Machine-learning estimates, not calculations

ML-predicted HSE run on zinc blende gallium arsenide, defect pair of a substitutional W impurity at the Ga site and a substitutional Re impurity at the Ga site finished: binding energy (Fermi level at the valence band maximum, energy released on pairing) = -0.68 eV
ML-HSE run on wurtzite GaN [P63mc], vacancy of Ga next to interstitial Ni finished: binding energy ((V_Ga–Niᵢ)•• formed from V_Ga× + Niᵢ••, energy released on pairing) = 2.15 eV
estimated HSE run on 3C-silicon carbide [F4̄3m, cubic], defect pair of a substitutional Sn impurity at the C site and a substitutional B impurity at the Si site finished: binding energy ((B_Si–Sn_C)′ formed from B_Si′ + Sn_C×, energy released on pairing) = 1.46 eV
ML-HSE run on monoclinic HfO2 [P21/c], Ba on Hf's site next to Se on O's site finished: binding energy ((Ba_Hf–Se_O)′′ formed from Ba_Hf′′ + Se_O×, energy released on pairing) = 0.62 eV
ML-predicted HSE run on InGaZnO4 [P2/m], Al on Zn's site next to Ca on In's site, an ordered alloy finished: binding energy (Fermi level at the valence band maximum, energy released on pairing) = -0.07 eV
ML-HSE run on β-Si3N4 [P63/m], C on Si's site next to Fe on Si's site finished: binding energy ((C_Si–Fe_Si)′ formed from C_Si× + Fe_Si′, energy released on pairing) = 0.48 eV
ML-estimated HSE run on wurtzite aluminum nitride, defect pair of an Al-site vacancy and a substitutional La impurity at the Al site finished: binding energy (Fermi level at the valence band maximum, energy released on pairing) = 0.59 eV
ML-HSE run on Si2N2O [Cmc21], Al on Si's site next to Ti on Si's site finished: binding energy ((Al_Si–Ti_Si)× formed from Al_Si× + Ti_Si×, energy released on pairing) = 0.22 eV
estimated HSE run on diamond cubic silicon [Fd3̄m, cubic], defect pair of substitutional Na and substitutional As finished: binding energy ((As_Si–Na_Si)• formed from As_Si• + Na_Si×, energy released on pairing) = 0.83 eV
ML-estimated HSE run on diamond-cubic Ge [Fd-3m], interstitial C next to interstitial N finished: binding energy (Fermi level in the middle of the gap, energy released on pairing) = 2.52 eV
ML-estimated HSE run on monoclinic zirconia [P2₁/c, monoclinic], defect pair of a substitutional P impurity at the Zr site and a substitutional Cl impurity at the O site finished: binding energy ((Cl_O–P_Zr)•• formed from Cl_O• + P_Zr•, energy released on pairing) = 1.06 eV
surrogate HSE run on anatase (titanium dioxide), defect pair of the O self-interstitial and a substitutional La impurity at the Ti site finished: binding energy (neutral pair from neutral constituents, energy released on pairing) = 0.72 eV
estimated HSE run on Cu₂O (cuprous oxide) [Pn3̄m, cubic], defect pair of Mn in an interstitial position and a substitutional Ba impurity at the Cu site finished: binding energy (neutral pair from neutral constituents, energy released on pairing) = 0.66 eV
estimated HSE run on rhombohedral lanthanum aluminate [R3̄c, rhombohedral], defect pair of a substitutional Y impurity at the Al site and a substitutional Ca impurity at the Al site finished: binding energy ((Ca_Al–Y_Al)′ formed from Ca_Al′ + Y_Al×, energy released on pairing) = 0.01 eV
ML-HSE run on hexagonal lanthanum oxide [P3̄m1, trigonal], defect pair of a substitutional Ta impurity at the La site and a substitutional Se impurity at the O site finished: binding energy ((Se_O–Ta_La)′′ formed from Se_O× + Ta_La′′, energy released on pairing) = 1.12 eV
ML-predicted HSE run on zinc blende ZnS, defect pair of a substitutional Ti impurity at the Zn site and a substitutional Mg impurity at the Zn site finished: binding energy ((Mg_Zn–Ti_Zn)• formed from Mg_Zn× + Ti_Zn•, energy released on pairing) = 0.08 eV